Estimates from a network trained on simulations for possibly hypothetical materials:

When Ir2NiSc3Ge3 (space group #1) is calculated with ML-r2SCAN, the hydrostatic bulk modulus is 150 GPa. When AlHo3S6 (space group #36) is calculated with ML-r2SCAN, the mean sound speed is 2.9 km/s. We ran ML-r2SCAN on Bi2OSe2 (space group #12) and found that its cohesive energy is 3.2 eV/atom. When Sn2Zn2P3N (space group #5) (at a temperature of 300 K) is calculated with ML-r2SCAN, the lattice thermal conductivity in 100 nm grains is 8 W/(m K). When PtSn3CrHf6 (space group #25) is calculated with ML-r2SCAN, the absorption of a small sphere in water (700 to 1350 nm) is 5.2 μm²/μm³. When SnGe5Si (space group P2221) is calculated with ML-r2SCAN, the electron mass (along c) is 0.20 m_e. When Al3InRu2Rh2 (space group I4/mmm) is calculated with ML-r2SCAN, the elastic constant (C66) is 113 GPa. When Na4GeRuO6 (space group #5) is calculated with ML-r2SCAN shifted to the HSE06 gap, the birefringence at 589 nm is 0.6. When C8H12Cl4 (space group #14) is calculated with ML-r2SCAN+rVV10, the vibrational free energy (1000 K) is 26 meV/atom. We ran ML-r2SCAN on ScMg2Ru (space group P4mm) and found that its colour CIELAB (L*) is 77. When the AlSb/In0.5Al0.5As0.5625Sb0.4375 heterojunction, (001) orientation, at the in-plane lattice constant of Al0.375Ga0.625Sb is calculated with ML-HSE06 with spin–orbit coupling, the estimated second layer's gap is 1.0 eV. We ran ML-r2SCAN on Al13Pd7 (space group #156) and found that its interband ε2 (1 eV) is 22. When Os3CaAu2Ge4 (space group #115) is calculated with ML-r2SCAN, the plasmonic quality −ε1/ε2 at 633 nm is 0.0. When P-3m1 MgI2(0001) on Fm-3m CaS(100) is calculated with ML-r2SCAN+rVV10, the interface dipole is -0.1 eV. We ran ML-r2SCAN on Al2Sr3 (space group #65) and found that its plasmonic quality −ε1/ε2 at 633 nm is 0.5. When FeGa2O10Se3 (space group #53) is calculated with ML-r2SCAN and HSE06, the strongest infrared line is 645 cm-1.